Estimated by a model fitted to DFT

* cubic Y2O3, complex of a B_Y substitution and titanium at an yttrium site: ML-estimated HSE06 (remark: shallow levels aren't counted) 0/-1 level below the conduction band minimum 0.93 eV
* alpha-Al2O3 (R-3c), Ba substituting for Al paired with a Sn atom occupying an Al site: ML-estimated HSE06 (remark: shallow levels aren't counted) transition level below conduction band (+1/0) 6.89 eV
* anatase (TiO$_2$), pair made of vanadium in an interstitial position and an O vacancy: ML-HSE06 (remark: shallow levels aren't counted) E$_{CBM}$ - E(+2/+1) 0 eV
* 2H-WSe2, Zr-on-W substitution directly beside the S-on-Se substitution: ML-predicted HSE06 (remark: shallow levels aren't counted) transition level below conduction band (0/-1) 1.25 eV
* rutile GeO2, nearest-neighbour configuration of Si occupying one Ge site and interstitial Fe: ML-HSE06 (remark: shallow levels aren't counted) transition level below conduction band (+1/0) 0.24 eV
* zinc-blende InP (F-43m), complex of W substituting for In and the As_In substitutional defect at nearest-neighbour separation: ML-predicted HSE06 (remark: shallow levels aren't counted) energy of the +2/+1 transition below the conduction band bottom 0.62 eV
* rock-salt MgO, Te substituting for O beside P on the Mg site: ML-predicted HSE06 (remark: shallow levels aren't counted) distance of the +3/+1 level below the conduction band 3.56 eV
* rutile SnO2 (P42/mnm), Ge_Sn substitutional defect and the Ta-on-Sn substitution side by side: ML-predicted HSE06 (remark: shallow levels aren't counted) charge transition level (+2/+1) below the conduction band minimum 2.79 eV
* zinc-blende GaAs, Cu on Ga's site next to Mg on Ga's site: ML-HSE06 (remark: shallow levels aren't counted) E_C − ε(0/-1) 1.26 eV
* diamond, single Bi atom replacing C immediately neighbouring one Ti atom in place of a host C atom: surrogate HSE06 (remark: shallow levels aren't counted) E_C − ε(-1/-2) 0.2 eV
* orthorhombic Si2N2O, substitutional Sr on the Si site in the first coordination shell of the Ca-on-Si substitution: estimated HSE06 (remark: shallow levels aren't counted) transition level below conduction band (-1/-2) 4.04 eV
* 4H-SiC, nearest-neighbour pair of the F interstitial and a single Cr interstitial: estimated HSE06 (remark: shallow levels aren't counted) depth of the +3/+1 level below the CBM 2.97 eV
* bixbyite In2O3, nearest-neighbor pair of Ni in place of one In atom and substitutional Al on the In sublattice: estimated HSE06 (remark: shallow levels aren't counted) energy of the 0/-1 transition below the conduction band bottom 1.27 eV
* wurtzite AlN (P63mc), Y at a site normally held by Al with Ba substituting for Al as its nearest neighbour: ML-HSE06 (remark: shallow levels aren't counted) depth of the +2/+1 level below the CBM 5.47 eV
* diamond cubic Si (Fd-3m), O interstitial immediately neighbouring Ag substituting for Si: surrogate HSE06 (remark: shallow levels aren't counted) CBM-referenced depth of ε(0/-1) 0.35 eV
* wurtzite ZnO (P63mc), As_Zn-Ba_Zn complex: estimated HSE06 (remark: shallow levels aren't counted) transition level below conduction band (+3/+2) 1.37 eV
* zinc-blende GaSb, nearest-neighbour configuration of Cl on the Sb sublattice and an extra Na atom between lattice sites: ML-estimated HSE06 (remark: shallow levels aren't counted) CBM-referenced depth of ε(+2/+1) 0.68 eV
* zinc-blende ZnTe, nearest-neighbour pair of the Te monovacancy and Nb occupying one Zn site: ML-HSE06 (remark: shallow levels aren't counted) energy of the +1/0 transition below the conduction band bottom 1.06 eV
* diamond-cubic Ge (Fd-3m), lithium atom at an interstitial site beside substitutional sulfur on the germanium sublattice: ML-estimated HSE06 (remark: shallow levels aren't counted) transition level below conduction band (+1/-1) 0.02 eV
* wurtzite BeO, B on Be's site next to S on O's site: ML-estimated HSE06 (remark: shallow levels aren't counted) transition level below conduction band (+1/-1) 2.52 eV
* monoclinic ZrO2, Ca on Zr's site next to In on Zr's site: surrogate HSE06 (remark: shallow levels aren't counted) transition level below conduction band (0/-1) 4.37 eV
* In0.5Ga0.5As, with In and Ga in alternate (001) planes (the real alloy is mostly random), Cu_In substitutional defect as a nearest neighbour of Sr at a site normally held by Ga: ML-predicted HSE06 (remark: shallow levels aren't counted) 0/-1 transition level relative to the CBM (downward) 0.43 eV